Learned estimates of DFT results for materials that may not exist:

ML-DFT (r2SCAN) run on N in Al at 850 K finished: intergranular segregation free energy = -0.32 eV
ML-DFT (r2SCAN) run on WB deposited on N-terminated diamond(111) finished: interfacial energy = 5.07 J/m2